Surrogate-model predictions

[estimated DFT-HSE06] rutile GeO2, missing Ge atom adjacent to Be on the Ge site: association energy (positive = bound) for Be_{Ge}^{0} + v_{Ge}^{0} → (Be_{Ge}-v_{Ge})^{0} = 1.67 eV
[estimated DFT-r2SCAN] 3C-SiC (space group F-43m), vacancy-mediated Mo diffusion on the Si sublattice, charge state 0: migration barrier = 5.49 eV
[estimated DFT-HSE06] wurtzite GaN (space group P63mc), Ba on Ga's site next to Cd on Ga's site: association energy (positive = bound) for Ba_{Ga}^{0} + Cd_{Ga}^{-1} → (Ba_{Ga}-Cd_{Ga})^{-1} = 0.3 eV
[estimated DFT-HSE06] monoclinic Ga2O3, Fe interstitial adjacent to Hf on the Ga site (remark: shallow levels aren't counted): (+2/+1) double donor level above the valence band = 3.23 eV
[ML-predicted DFT-HSE06] sapphire (Al2O3), Sr on the Al site adjacent to S on the O site: association energy (positive = bound) for S_{O}^{+3} + Sr_{Al}^{+1} → (S_{O}-Sr_{Al})^{+4} = 3.27 eV
[ML-predicted DFT-HSE06] monoclinic HfO2 (space group P2_1/c), C interstitial adjacent to Si on the Hf site: association energy (positive = bound) for Si_{Hf}^{0} + C_{i}^{+2} → (Si_{Hf}-C_{i})^{+2} = 2.89 eV
[ML-predicted DFT-HSE06] diamond cubic Si (space group Fd-3m), K interstitial adjacent to a substitutional Ag impurity: association energy (positive = bound) for Fermi energy at the conduction band edge = 1.15 eV
[ML-estimated DFT-HSE06] α-quartz SiO2 (space group P3_221), P on the O site adjacent to As on the Si site: association energy (positive = bound) for Fermi energy at the conduction band edge = 0.29 eV
[surrogate DFT-HSE06] hexagonal La2O3 (space group P-3m1), Al on La's site next to Fe on La's site (remark: shallow levels aren't counted): (0/-1) acceptor level above the valence band = 2.76 eV
[ML-predicted DFT-HSE06] rhombohedral LaAlO3 (space group R-3c), diffusion of interstitial N, charge state +3: migration barrier = 1.12 eV
[estimated DFT-HSE06] monoclinic ZrO2 (space group P2_1/c), N on the O site adjacent to Ba on the Zr site (remark: shallow levels aren't counted): (+2/0) transition level above the valence band = 2.04 eV
[estimated DFT-HSE06] BN (space group F-43m), Be interstitial adjacent to I on the N site (remark: shallow levels aren't counted): (+2/+1) double donor level above the valence band = 4.71 eV
[ML-estimated DFT-HSE06] ordered ferroelectric Hf0.5Zr0.5O2 (space group Pc), diffusion of interstitial Mn, charge state +3: migration barrier = 2.17 eV
[ML-DFT-r2SCAN] rutile SnO2 (space group P4_2/mnm), diffusion of interstitial K, charge state +1: migration barrier = 0.43 eV
[ML-predicted DFT-HSE06] wurtzite ZnO, Sn on the Zn site adjacent to Cd on the Zn site: association energy (positive = bound) for Cd_{Zn}^{0} + Sn_{Zn}^{+2} → (Cd_{Zn}-Sn_{Zn})^{+2} = 0.12 eV